Task: estimate the ML-r2SCAN+rVV10 with HSE06 band edges result for W (100)/1L PdSe2 (remark: this method failed a lab check).
Answer: Schottky barrier height for electrons 1.3 eV

Q: What does ML-r²SCAN give for Cs4RhO5 [P21/m]?
A: The valence-band hole effective mass is 18 m_0.

Task: estimate the ML-r²SCAN result for Pd5Ga2 [Pnma].
Answer: estimated band-gap energy 0.0 eV

Q: What does ML-r²SCAN give for Nd3Y3In2Sn2 [I4mm]?
A: The bare plasma frequency ω_pl is 1.6 eV.

Q: What does ML-r²SCAN give for O solute in Pd at 900 K?
A: The segregation free energy at grain boundaries (ΔF_seg) is -0.5 eV.

Task: estimate the ML-r2SCAN+U result for Ba9Sc2Co2NiO16 [P21/c].
Answer: electron band mass 27 m_0

Q: What does ML-r2SCAN+rVV10 give for Sb2S3 (100) (Pnma) with an AgBr (110) (Fm-3m) overlayer (remark: this method failed a lab check)?
A: The work of separation is 0.4 J/m².

Q: What does ML-r2SCAN0 give for Sr16WSi7O32 [P1]?
A: The ΔE_f is -3.2 eV per atom.

Q: What does ML-r2SCAN+rVV10 give for SiO2-B2O3-ZnO-Al2O3 glass (molar ratio 57.1:14.9:23.8:4.2) (remark: a learned potential made the glass)?
A: The ΔE_form is -2.6 eV per atom.

Q: What does ML-r²SCAN give for a Ru3Nb gate on Al2O3 (remark: a learned potential made the glass; this method failed a lab check)?
A: The EWF is 4.3 eV.

Task: estimate the ML-r²SCAN result for a dilute solid solution of scandium in fcc Pt.
Answer: enthalpy of dissolution of the solute from its elemental form -4.4 eV

Task: estimate the ML-r2SCAN+rVV10 result for Ce(111) on B-ended TiB2(0001) (aluminium diboride structure) (remark: this method failed a lab check).
Answer: work of separation 5.2 J/m²

Q: What does ML-r²SCAN give for a (2-1-12)-oriented CeRu2NP surface [P31m]?
A: The surface formation energy is 1.6 J/m².

Task: estimate the ML-r²SCAN result for an amorphous SiO2–HfO2 dielectric stack incorporating a layer of Gd–Mg–O with cation fractions of 50% Gd and 50% Mg (remark: a learned potential made the glass; this method failed a lab check; the HfO2 is largely crystalline).
Answer: Vth change -0.41 V

Q: What does ML-r²SCAN give for HfO2-ZrO2-SiO2-TiO2 glass (24 mol% ZrO2, 7 mol% SiO2 and 6 mol% TiO2, balance HfO2) (remark: a learned potential made the glass)?
A: The static dielectric constant ε_0 is 19.

Q: What does ML-r²SCAN give for a VPt2/InAs (001) stack?
A: The γ_int is 0.9 J/m².

Task: estimate the ML-DD-RSH-CAM result for Te_Se in Cs8TiTe7Se6 [P2/m] (remark: further charges may be stable).
Answer: trap level E_t − E_v (+1/0) 0.3 eV

Task: estimate the ML-r2SCAN+rVV10 result for bilayer CuTe2Br (remark: this method failed a lab check).
Answer: work of separation 0.31 J/m²

Task: estimate the ML-r2SCAN+rVV10 result for I4/mcm CsN3(112) on P4/nmm PrOBr(001), fit 2 (remark: this method failed a lab check).
Answer: work of separation 0.2 J/m²

Task: estimate the ML-r²SCAN result for crystalline TaZr on amorphous HfO2 (remark: a learned potential made the glass).
Answer: work of adhesion W_ad for rigid separation 3.6 J/m²

Q: What does ML-r2SCAN+rVV10 give for GeTe4Pd16O [Pmma]?
A: The rigidity modulus is 29 GPa.

Q: What does ML-HSE06 give for Ge15TcO32 [P1]?
A: The estimated band-gap energy is 3.0 eV.

Q: What does ML-r2SCAN+rVV10 with HSE06 band edges give for Ag (110)/1L SnSe (remark: this method failed a lab check)?
A: The Schottky barrier height for electrons is 0.6 eV.

Q: What does ML-PBEsol give for Hf2W2N3 [Cmmm]?
A: The rigidity modulus is 166 GPa.